Q: What does ML-r2SCAN give for a dilute Sr impurity in cubic Fe (elemental iron) (Fm-3m, #225)?
A: The heat of solution from its element is 4.9 eV.

Task: estimate the ML-HSE06 result for the (100) surface of triclinic VSb<sub>2</sub>Se<sub>7</sub> (P-1, #2) (from the bulk band edges).
Answer: ionization energy 5.6 eV

Q: What does ML-r²SCAN+rVV10 give for YSi(010) (Cmcm) grown on RuSi(110) (P2<sub>1</sub>3) (remark: this method failed a lab check)?
A: The work of separation is 2.9 J/m².

Task: estimate the ML-r²SCAN with hybrid band edges result for amorphous Si0.9N0.1O1.95 on InGaAs2 (remark: a learned potential made the glass; this method failed a lab check).
Answer: electron barrier 4.6 eV

Task: estimate the ML model of the study of adsorption in HSE06+D4 (starting from r²SCAN's structures) result for the (011) surface of monoclinic Li<sub>2</sub>Ni(SO<sub>4</sub>)<sub>2</sub> (P2<sub>1</sub>/c, #14).
Answer: adsorption energy of CO by HSE06+D4 -0.5 eV

Task: estimate the ML model of a dielectric-dependent hybrid + SOC result for NaSbO<sub>3</sub>/LaAlO<sub>3</sub> grown on SrTiO<sub>3</sub>(001) (remark: this method failed a lab check).
Answer: electron barrier from the first layer into the second 2.8 eV

Q: What does ML-HSE06 give for an Er-on-Sn substitution in monoclinic TiSnO$_3$ (P2$_1$/m, no. 11) (remark: further charges may be stable; 4f levels left out)?
A: The transition level above valence band (+1/0) is 2.4 eV.

Task: estimate the ML-HSE06 result for rhombohedral LaMgO<sub>3</sub> (R-3, #148).
Answer: predicted band gap 4.0 eV

Task: estimate the ML-HSE06 + SOC result for Cd<sub>0.3125</sub>Mg<sub>0.6875</sub>S/In<sub>0.375</sub>Al<sub>0.625</sub>P grown on GaAs(001) (remark: this method failed a lab check).
Answer: hole barrier from the first layer into the second -1.4 eV

Q: What does ML-r2SCAN give for amorphous SiO<sub>2</sub>/HfO<sub>2</sub> with a mixed-oxide dipole layer (75% Tb, 25% Ti) (remark: a learned potential made the glass; this method failed a lab check; the HfO2 is largely crystalline)?
A: The threshold shift is -0.30 V.

Q: What does ML-r2SCAN give for Sr4Ca3Zn (P4/mmm)?
A: The plasma frequency is 3.1 eV.

Q: What does ML-r2SCAN give for KBaBiP2O8 (Cc)?
A: The hole mass is 5 m_e.

Task: estimate the ML-r²SCAN with hybrid band edges result for amorphous Ti<sub>0.5</sub>Mg<sub>0.5</sub>O<sub>1.09</sub>N<sub>0.27</sub> on a 4H-SiC substrate (remark: a learned potential made the glass; this method failed a lab check).
Answer: electron barrier -0.4 eV

Task: estimate the ML-r2SCAN result for ZrB<sub>12</sub> on AlGaSb<sub>2</sub>(110).
Answer: interface energy 1.3 J/m²

Q: What does ML-r2SCAN give for trigonal Bi<sub>3</sub>TeRu<sub>3</sub>Pt<sub>2</sub>Rh (P-3m1, #164)?
A: The formation energy is 0.0 eV per atom.

Q: What does ML-r2SCAN give for SrY4S6 (Cmcm)?
A: The shear modulus is 38 GPa.

Task: estimate the ML-r2SCAN result for Fr4BaPa4ZnO14 (I4/mmm).
Answer: electron effective mass 16 electron masses

Task: estimate the ML-r2SCAN result for tetragonal MgPt<sub>7</sub>Sb<sub>2</sub>Co<sub>2</sub> (I4/mmm, #139).
Answer: shear modulus 66 GPa

Task: estimate the ML-HSE06 result for the (001) surface of C4H11NO2 (P21/c) (from the bulk band edges).
Answer: ionization energy 6.7 eV

Q: What does ML-DD-RSH-CAM give for a Sn atom occupying an As lattice site (Sn<sub>As</sub>) in rhombohedral SrLaAsSe (R3m, #160) (remark: further charges may be stable)?
A: The transition level above valence band (0/-1) is 0.9 eV.

Task: estimate the ML-r²SCAN+rVV10 with HSE06 band edges result for a Se vacancy defect (Vac<sub>Se</sub>) in hexagonal Ga<sub>3</sub>AlSe<sub>4</sub> (P6<sub>3</sub>mc, #186) (remark: further charges may be stable).
Answer: transition level above valence band (0/-1) 1.2 eV

Q: What does ML-r²SCAN+rVV10 give for tetragonal Ba<sub>2</sub>Ca<sub>4</sub>Al<sub>6</sub>Zn<sub>3</sub>Bi<sub>12</sub> (P4mm, #99)?
A: The plasma frequency is 3.2 eV.

Q: What does ML-RPBE give for the (10-10) surface of trigonal Pt<sub>2</sub>As<sub>13</sub> (P3, #143)?
A: The adsorption energy of C by RPBE is 3.8 eV.

Q: What does ML-r²SCAN+rVV10 give for amorphous 68.1PbO–17.3TiO<sub>2</sub>–8.1La<sub>2</sub>O<sub>3</sub>–6.5WO<sub>3</sub> (mol%) (remark: a learned potential made the glass)?
A: The formation energy is -2.1 eV/atom.

Q: What does ML-r²SCAN with HSE06 band edges give for AuSn on β-Ga<sub>2</sub>O<sub>3</sub>(-201) (remark: this method failed a lab check)?
A: The electron barrier is 0.6 eV.

Q: What does ML-r2SCAN give for the (210) surface of BaAgSeF (P4/nmm)?
A: The ionization energy is 4.0 eV.

Task: estimate the ML-HSE06 result for As on S's site in Mg5Se4S (Immm) (remark: further charges may be stable).
Answer: transition level above valence band (+1/0) 0.4 eV

Task: estimate the ML-r²SCAN+rVV10 result for the (210) surface of orthorhombic SnS (stannous sulfide) (Pnma, #62).
Answer: surface energy 0.4 J/m²

Task: estimate the ML-r²SCAN+rVV10 with HSE06 band edges result for Cu(111) (Fm-3m)/BaSiN<sub>2</sub>(010) (Cmce), lattice match 2 (remark: this method failed a lab check).
Answer: electron barrier 3.8 eV

Task: estimate the ML-r2SCAN result for the (116) surface plane of Al$_{3}$NdO$_{18}$Sr$_{5}$Ta$_{3}$ (Imm2).
Answer: surface energy 1.4 J/m²

Q: What does ML-PBEsol give for orthorhombic LaPd<sub>2</sub>Au (Pmma, #51)?
A: The phonon-limited resistivity at 300 K is 22 μΩ cm.

Q: What does ML-r²SCAN on a learned potential's paths give for migration of the O vacancy in monoclinic TiCeO<sub>4</sub> (P2<sub>1</sub>, #4) (ion charge: -2, path: the easiest)?
A: The migration barrier is 0.5 eV.